Rough figures, taken from calculations and perturbed at random.

Checked the approximate PBE0 transition level above valence band (0/-1) for Ti on Mg's site next to a vacancy of Mg in MgO (Fm-3m) and got about 4.23 eV.
Q: What is the approximate HSE06 transition level above valence band (0/-1) for the N–N complex (NSe–NSe) in 2H-WSe$_{2}$ (remark: N_Se–N_Se(-1) has its parts in two layers)? A: 0.78 eV.
Q: What is the approximate HSE06 valence band offset (Ge less Si) for the Ge/Si(111) interface? A: about 0.86 eV.
If approximate r2SCAN+rVV10 with HSE06 band edges is used for hexagonal LaBr$_{3}$(10$\bar{1}$1) covered by rhombohedral CdCN$_{2}$(01$\bar{1}$2), the resulting valence offset (film less substrate) is about 1.18 eV.
Estimated segregation energy from the bulk for Ga_Si at the a-Zr$_{0.50}$Si$_{0.50}$/Si contact (plane 4, site 1, 4 Si neighbours, sample 1) (approximate r2SCAN (VASP, relaxed, k points: 6)): about -0.14 eV.
